Estimated by a model fitted to DFT

ML-HSE06 gives C on O's site next to interstitial Cl in A-La2O3 a binding energy (positive if they attract) (C_O(+1) + Cl_i(-1) → C_O–Cl_i(0)) of 1.6 eV.
estimated HSE06 predicts that substitutional W on the Y site and one Ti atom in place of a host Y atom on neighbouring sites in bixbyite Y2O3 has a complex binding energy for total charge 0 of 0.55 eV.
ML-predicted HSE06 gives F replacing an O atom next to interstitial Cr in monoclinic ZrO2 (P21/c) a complex binding energy for total charge +2 of -0.18 eV.
surrogate HSE06 gives a single Sc atom replacing In and the Re-on-In substitution side by side in bixbyite In2O3 a fixed-charge binding energy for Re_In(+2) + Sc_In(0) → Re_In–Sc_In(+2) of 0.16 eV.
ML-HSE06 predicts that a nearest-neighbor pair of Zr on the Al site and an O_Al substitution in rhombohedral LaAlO3 has a fixed-charge binding energy for O_Al(-3) + Zr_Al(+1) → O_Al–Zr_Al(-2) of 0.93 eV.
ML-predicted HSE06 gives Mn on Sn's site next to Ti on Sn's site in rutile SnO2 a charge-neutral pair binding energy of 0.18 eV.
ML-HSE06 predicts that Mn on the Hf site paired with Zr replacing a Hf atom in monoclinic HfO2 (P21/c) has a binding energy (positive if they attract) (between neutral defects) of 0.01 eV.
ML-estimated HSE06 gives substitutional Y on the Zn site paired with Ge at a site normally held by Zn at nearest-neighbour distance in InGaZnO4 (P2/m) (an ordered alloy) a binding energy evaluated at the conduction band's bottom of -0.46 eV.
ML-HSE06 predicts that Sn on Si's site next to interstitial N in alpha-quartz SiO2 (P3221) has a pair binding energy (Sn_Si(0) + N_i(-1) → Sn_Si–N_i(-1)) of 0.67 eV.
ML-HSE06 predicts that a complex of S at an O site and the O vacancy in HfSiO4 (I41/amd) has a fixed-charge binding energy (q = 0) of 0.49 eV.
estimated HSE06 gives substitutional Re on the Zr sublattice paired with Ta on the Hf site in HfZrO4 (Pc) (an ordered alloy) a binding energy (positive if they attract) (between neutral defects) of 0.47 eV.
surrogate HSE06 predicts that the first-neighbour pair formed by one As atom in place of a host Al atom and a single K atom replacing Al in α-Al2O3 has an energy released by the reaction As_Al(+2) + K_Al(-2) → As_Al–K_Al(0) of 2.28 eV.
estimated HSE06 gives a nearest-neighbor pair of a nitrogen atom at an interstitial site and platinum on the silicon site in c-Si a binding energy (positive if they attract) (Fermi level at the valence band's top) of 0.87 eV.
estimated HSE06 predicts that the O interstitial and the Sb-on-Al substitution side by side in wurtzite AlN (P63mc) has a binding energy evaluated at the valence band's top of -0.43 eV.
ML-estimated HSE06 gives Mn at a Zn site beside Be replacing a Zn atom in zinc-blende ZnS (F-43m) a neutral binding energy of 0.11 eV.
ML-predicted HSE06 predicts that the Re_B-V_N pair in bulk hexagonal BN has a binding energy of the complex formed via Re_B(0) + v_N(+1) → Re_B–v_N(+1) of 4.25 eV.